Estimated by a model fitted to DFT

{"formula": "R-3m KYS2(10-11) on P42/mnm SnO2(100)", "xc": "ML-predicted r²SCAN+rVV10", "work of separation [J/m²]": 0.67}
{"formula": "cubic FeNi3(110)/hexagonal Hf(10-11) interface", "xc": "ML-predicted r²SCAN+rVV10", "work of separation [J/m²]": 4.52}
{"formula": "Im-3m W(110) on I-43m Pd16S7(110)", "xc": "ML-predicted r²SCAN+rVV10", "work of separation [J/m²]": 4.25}
{"formula": "I4/m Ti5Te4(110) on P6/mmm TiB2(10-11)", "xc": "ML-predicted r²SCAN+rVV10", "work of separation [J/m²]": 1.55}
{"formula": "Bi(0001) on CoSi(110) (FeSi type)", "xc": "ML-predicted r²SCAN+rVV10", "remark": "this method has passed no lab check, and failed one on pairs that react", "work of separation [J/m²]": 0.81}
{"formula": "InSe(0001) [P63/mmc]/cubic AlAs(110) interface", "xc": "ML-predicted r²SCAN+rVV10", "work of separation [J/m²]": 0.17}
{"formula": "hexagonal Os(10-10)/rhombohedral Ba2BiSbO6(01-12) interface", "xc": "ML-predicted r²SCAN+rVV10", "remark": "this method failed a lab check: work of separation", "work of separation [J/m²]": 1.3}
{"formula": "cubic Pd(100)/orthorhombic ScAlN2(100) [wurtzite (11-20)] interface", "xc": "ML-predicted r²SCAN+rVV10", "remark": "this method failed a lab check: work of separation", "work of separation [J/m²]": 2.4}